Estimates, from a fitted model

For each compound: ML-estimated band gap [electron volts]; ML-estimated Debye characteristic temperature [kelvins]; ML-estimated heat conductivity [W m⁻¹ K⁻¹]
CaMg$_{0.7}$Cd$_{0.3}$SO | 4.1, 410, 2.89
CrBr2.97Cl0.03 | 1.6, 180, 1.36
CsScTe$_{2}$ (#166) | 1.8, 180, 1.20
Be4Si4PbB2H2O18 | 4.9, 600, 3.80
MnFeBi$_{2}$O$_{6}$ | 1.6, 310, 2.08
RbTb2Ag2.8Cu0.2Se5 | 1.7, 200, 0.57
CuBi$_{0.9}$Sb$_{0.1}$PdSe$_{3}$ | 0.59, 180, 0.68
Mg$_{1.95}$Cd$_{0.05}$Sn | 0.39, 320, 4.40
NaInSiS$_{4}$ | 3.3, 230, 1.50
CsNa$_{2.95}$Rb$_{0.05}$S$_{2}$ | 3.2, 250, 1.42
NaLu(SbTe4)2 | 0.48, 160, 1.10
SrCl$_{0.5}$F$_{1.5}$ (#62) | 8.6, 340, 2.26
Ti$_{4}$Se$_{3}$O$_{4}$ (#38) | 0.42, 330, 3.43
Na$_{6}$PSe$_{5}$Cl | 2.7, 210, 0.78
K$_{0.97}$Cs$_{0.03}$Dy$_{2}$Cl$_{7}$ | 6.1, 190, 0.89
KAlTe$_{2}$O$_{6}$ | 4.3, 310, 1.75
NbCd2GaS6 (I4/m) | 2.2, 250, 1.17
In0.9Ga0.1Cu0.75Ag0.2Te2 | 1.0, 190, 1.77
Bi7Cu3O19 | 1.1, 310, 4.14
KInSiS4 | 3.4, 220, 1.24
KEuHfS4 | 1.5, 220, 1.47
ZnP$_{2}$MoO$_{7}$ | 3.0, 430, 3.58
Sr$_{2}$ZnTe$_{3}$ | 2.1, 190, 1.02
Sr$_{1.8}$Pb$_{0.2}$SnH$_{8}$O$_{8}$ | 4.5, 360, 1.19